## β-AlxIn1−xGaO3 (x = 0.75)/β-(InxGa1−x)2O3 (x = 0.25) interface on a (001) β-Al1.25In0.25Ga0.5O3 substrate
an ML model of a dielectric-dependent hybrid + SOC results
remark: this method failed a lab check
electron barrier from the first layer into the second: -0.81 eV

## tetragonal Hg4Be3SnTe8 (P-4)
ML-r²SCAN+rVV10 results
formation energy: -0.23 eV per atom

## F-43m BeSe(110) on P63mc CdSe(10-10)
ML-r²SCAN+rVV10 with HSE06 band edges results
valence offset (film less substrate): -0.19 eV

## ZrTa2Sc3 (P4/mmm)
ML-DFT (r2SCAN) results
estimated band gap: 0.00 eV

## Gd4SiSb4AsO21 (C222)
ML-hybrid DFT (HSE06) results
estimated band gap: 0.00 eV

## tetragonal Li2Ti2CoIrSi2 (P-4m2)
ML-hybrid DFT (HSE06) results
estimated band gap: 1.78 eV

## In0.1875Al0.125Ga0.6875As0.125P0.875/InxGa1−xP (x = 0.3125) interface on a (001) AlAs0.875Sb0.125 substrate
ML-HSE06 + SOC results
remark: this method failed a lab check
hole barrier from the first layer into the second: 0.01 eV

## orthorhombic SrGe6N8 (Imm2)
ML-hybrid DFT (HSE06) results
electronic permittivity: 4.77

## orthorhombic Sc(SH)S (Pna2_1)
ML-r²SCAN+rVV10 results
hole mass: 0.90 m_e

## Nb6Ga4AgPd4Au3 (P3m1)
ML-DFT (r2SCAN) results
estimated band gap: 0.00 eV

## rhombohedral Zr2Fe12Co5 (R-3m)
ML-DFT (r2SCAN) results
formation energy: -0.06 eV per atom

## monoclinic Ag2NiO2 (C2/m)
ML-DFT (r2SCAN) results
formation energy: -0.53 eV per atom

## tetragonal K2MgCdSb2 (P-4m2)
ML-r²SCAN and r²SCAN+rVV10 results
static dielectric constant: 12.4

## amorphous ZrO2 with a crystalline Zr3ScN4 metal gate
ML-DFT (r2SCAN) results
remark: a learned potential made the glass
unrelaxed work of separation: 2.49 J/m²

## orthorhombic Li18BeAt3Cl17 (Pcca)
ML-hybrid DFT (HSE06) results
estimated band gap: 4.92 eV

## Rh (111) in contact with Ca-terminated CaZrO3 (010) (orthorhombic perovskite structure)
ML-r²SCAN+rVV10 with HSE06 band edges results
electron barrier: 2.37 eV

## CuRhO2 (01-12) covered by RbTmS2 (10-14)
ML-r²SCAN+rVV10 with HSE06 band edges results
remark: 4f levels left out
valence offset (film less substrate): -0.43 eV

## RbH2AsO2 (Pnma), (001) surface, from the bulk band edges
ML-DFT (r2SCAN) results
ionization energy: 5.83 eV

## monoclinic scandium orthovanadate (C2/m), Ga_Sc center, optimal growth conditions for forming the defect
ML-r²SCAN with HSE06 band edges results
remark: further charges may be stable
formation energy with Fermi level in mid gap: 0.49 eV

## Cu (111) in contact with SiO2 (001) (α-cristobalite structure)
ML-r²SCAN+rVV10 results
remark: this method failed a lab check
work of separation: 1.62 J/m²

## monoclinic LuTiO3Cl (C2/m)
ML-DFT (r2SCAN) results
hole mass: 3.6 m_e

## Cs2Cd3Te4 (Ibam), (121) surface
ML-DFT (r2SCAN) results
ionization energy: 4.72 eV

## Si55C23H22 glass (density 2.203 g/cm³)
ML-r²SCAN+rVV10 results
remark: a learned potential made the glass
Young's modulus: 114 GPa

## orthorhombic Mg3MoP4 (Pmn2_1), Al_Mg center
ML-r²SCAN with HSE06 band edges results
remark: further charges may be stable
transition level above valence band (+1/0): 1.57 eV